Surrogate-model predictions

cubic indium oxide, N interstitial neighboring a Zn-on-In substitution by surrogate DFT-HSE06 -> pairing energy for Zn$_{In}$′ + N$_{i}^{••}$ → (Zn$_{In}$–N$_{i}$)$^{•}$ (positive = bound) 1.73 eV